# Machine-learning estimates for known or invented materials

We ran ML-DFT-r2SCAN on Pd-doped Rh at 600 K and found that its free energy of solute segregation to grain boundaries is -0.24 eV.